# Approximate values from a learned model for known or invented materials

| Compound | Symmetry | System | Theory | Formation energy E$_f$ [eV] |
|---|---|---|---|---|
| pyrochlore Y$_2$V$_2$O$_7$ | - | $\mathrm{Vac_{V}}^{0}$, V-rich regime | ML-r²SCAN+U | 6.28 |
| CaPrCrO$_4$ | P2$_1$ | $\mathrm{V_{O}}^{0}$, O-rich regime | ML-DFT-r2SCAN | 5.67 |
| AgTe$_5$ | Cmcm | $\mathrm{V_{Te}}^{0}$, Te-rich regime | ML-DFT-r2SCAN | 0.23 |
| Y$_2$GaSnGe | Pmmn | $\mathrm{V_{Ge}}^{0}$, Ge-rich regime | ML-DFT-r2SCAN | 1.64 |